Neural-network predictions (not calculations).

[ML-DFT (r2SCAN)] Ba4Hf3TaO12 in #229: states at Fermi level = 0.189 per eV per atom